formula  symmetry  theory  work function [eV]
GaLi3Ge2(100)  Cmmm, No. 65  ML-r²SCAN+rVV10  3.69
W4ReY(110)  Pbam, No. 55  ML-r²SCAN  3.73